Machine-learning estimates for possibly hypothetical materials:

- film of WC-type MoP(101̄0) on cubic SiC₂N₄(111): ML-r2SCAN+rVV10 with HSE06 band edges (remark: this method failed a lab check) electron barrier 3.02 eV